Estimates, from a fitted model

Each compound, then its ML-estimated fundamental band gap [electron volts]
In0.53Ga0.37Al0.096Cr0.004As: 0.92
Na2Zn0.2Cd0.8Ge2S6: 2.86
Lu2CuMnO6: 1.38
NiP2O: 0.63
Ba0.05Mg0.95Zn3S4: 3.82
Cu0.6Li0.4Sb5Se8: 0.89
Ag2Ge0.94Sn0.06S3: 1.95
Ca4ZnO6: 4.77